Surrogate-model predictions

1. monoclinic HfO2, Ta on Hf's site next to interstitial Be: ML-predicted HSE06 complex binding energy, Ta_Hf(0) + Be_i(0) → Ta_Hf–Be_i(0) 0.41 eV
2. Sc2O3 (space group Ia-3), interstitial Mo diffusion, bixbyite, charge +1: ML-predicted r2SCAN migration enthalpy 2.01 eV
3. 4H-SiC (space group P63mc), As_Si-Cl_i complex: estimated HSE06 binding energy of the pair in charge state +2 -0.48 eV
4. zircon-type ZrSiO4, 1NN complex of Ga at a site normally held by O with Ge substituting for Si: surrogate HSE06 (remark: shallow levels aren't counted) thermodynamic charge transition level (+5/+3) from the valence band 1.42 eV
5. β-Ga2O3, As on Ga's site next to interstitial H: ML-HSE06 binding energy (positive if they attract) (between neutral defects) 0.44 eV
6. diamond-cubic Ge, Zn in place of one Ge atom beside Bi at a Ge site: ML-predicted HSE06 equilibrium binding energy at the valence band's top 0.8 eV
7. α-quartz SiO2, complex of an antimony atom occupying a silicon site and a hydrogen interstitial: estimated HSE06 neutral binding energy 3.9 eV
8. quartz-type GeO2, Nb on the Ge sublattice as a nearest neighbour of one Mo atom in place of a host Ge atom: ML-estimated HSE06 (remark: shallow levels aren't counted) ε(+1/0) referenced to the valence band edge 4.43 eV
9. LaAlO3, diffusing Mn interstitials [+2], rhombohedral: ML-estimated r2SCAN hopping barrier for long-range diffusion 1.67 eV
10. cubic BN, complex of a Zn_B substitution and a vacant N site: surrogate HSE06 binding energy (attraction positive) for Zn_B(-1) + v_N(-1) → Zn_B–v_N(-2) 2.31 eV
11. alpha-Al2O3 (space group R-3c), nearest-neighbour configuration of the Cu_i defect and a single P atom replacing O: surrogate HSE06 binding energy with pair and constituents neutral 5.37 eV
12. SiGe, interstitial Al [+3], ordered zinc-blende: ML-estimated r2SCAN energy barrier for diffusion (excluding formation) 0.95 eV
13. monoclinic ZrO2, nearest-neighbor pair of a Mo_Zr substitution and Cl in place of one O atom: ML-estimated HSE06 (remark: shallow levels aren't counted) +3/+2 level relative to the VBM 2.5 eV
14. CaF2 (space group Fm-3m), Cu on Ca's site next to N on F's site: ML-HSE06 (remark: shallow levels aren't counted) transition level above valence band (+1/0) 3.22 eV
15. silicon, Cd on Si's site next to interstitial Si: ML-predicted HSE06 fixed-charge binding energy for Cd_Si(0) + Si_i(+2) → Cd_Si–Si_i(+2) 2.75 eV
16. wurtzite GaN, Cu on Ga's site next to Na on Ga's site: estimated HSE06 (remark: shallow levels aren't counted) location of ε(-2/-3) above the valence band edge 1.76 eV
17. crystalline InGaZnO4, with Ga and Zn ordered in rows, Zr in place of one In atom beside Fe replacing a Ga atom: ML-HSE06 (remark: shallow levels aren't counted) transition level below conduction band (+2/+1) 2.86 eV
18. GaP (space group F-43m), interstitial calcium diffusion, zinc-blende, charge +2: estimated r2SCAN activation energy for migration 1.47 eV
19. tetragonal rutile SnO2, As_Sn-Ga_Sn pair: surrogate HSE06 (remark: shallow levels aren't counted) transition level above valence band (+1/0) 0.46 eV
20. cuprite Cu2O, Ge(i) in the +2 charge state: ML-estimated r2SCAN migration barrier 0.69 eV
21. cubic Y2O3, Te at an O site beside S on the O site: estimated HSE06 neutral binding energy 0.56 eV
22. wurtzite AlN (space group P63mc), complex of a Lu_Al substitution and Ti on the Al site: ML-HSE06 (remark: shallow levels aren't counted) ε(0/-1) − E_V 4.81 eV
23. zinc-blende GaAs (space group F-43m), single Sn atom replacing Ga adjacent to the Mn_i defect: ML-predicted HSE06 binding energy (positive if they attract) (Sn_Ga(+1) + Mn_i(0) → Sn_Ga–Mn_i(+1)) 0.03 eV
24. 2H-WSe2, complex of fluorine on the selenium site and a hydrogen interstitial: surrogate HSE06 neutral-state association energy 0.99 eV
25. anatase TiO2, mobile interstitial F with charge +1: surrogate r2SCAN migration barrier 1.51 eV
26. HfZrO4 (space group Pc), Cu in place of one Hf atom paired with a Ta_Hf substitution, an ordered alloy: ML-predicted HSE06 (remark: shallow levels aren't counted) 0/-1 thermodynamic level (from VBM) 1.58 eV
27. zinc-blende BAs, N on As's site next to a vacancy of As: surrogate HSE06 neutral binding energy 0.63 eV
28. ZnTe (space group F-43m), K_Zn-Li_Zn pair: surrogate HSE06 pair binding energy for a Fermi level at the valence band's top 0.5 eV
29. 2H-WS2 (space group P63/mmc), Sn at a W site paired with Ti replacing a W atom: surrogate HSE06 (remark: shallow levels aren't counted) ε(0/-1) above the valence band maximum 0.1 eV
30. orthorhombic Si2N2O, complex of sulfur replacing a nitrogen atom and a silicon vacancy: ML-predicted HSE06 (remark: shallow levels aren't counted) 0/-1 charge-state transition energy above the VBM 2.57 eV
31. litharge-type SnO, one P atom in place of a host Sn atom next to N at a site normally held by O: estimated HSE06 binding energy for N_O(-1) + P_Sn(+1) → N_O–P_Sn(0) 0.6 eV
32. CuAu-I ordered InGaAs2 (space group P-4m2), single Nb atom replacing Ga next to Li substituting for In, an ordered alloy: ML-HSE06 Fermi-level-dependent binding energy at the valence band's top 0.89 eV